# Learned estimates of DFT results for materials that may not exist

ML-r2SCAN meta-GGA run on Zr₄VLa₄ (space group I4/m) finished: single-crystal elastic constant C13 = 33 GPa
ML-r2SCAN+U run on MnRhNbO₆ (space group P4₂nm) finished: single-crystal elastic constant C13 = 171 GPa
ML-r2SCAN meta-GGA run on CaIr₂In₉ (space group P6/mmm) finished: single-crystal elastic constant C13 = 45 GPa
ML-r2SCAN meta-GGA run on Hf2ZrPdTi2Al3 (space group Amm2) finished: single-crystal elastic constant C13 = 89 GPa